Rb2Ge3Sb2S10 (space group I-42m) by ML-r2SCAN+rVV10 -> effective hole mass 3.7 m0
In0.6875Ga0.3125As0.875Sb0.125/In0.5625Ga0.4375As0.8125Sb0.1875 on InAs(001) by ML-HSE06 + SOC (remark: this method failed a lab check) -> valence band lineup (first layer measured from the second layer) -0.06 eV
Te0.77Sb0.17Ga0.06 glass by ML-r2SCAN+D3 (remark: a learned potential made the glass) -> E_form 0.00 eV per atom
α-Ti2Se(100)/α-SrBr2(001) by ML-r2SCAN+rVV10 (remark: this method failed a lab check) -> work per unit area to separate the interface into two free surfaces 0.77 J m⁻²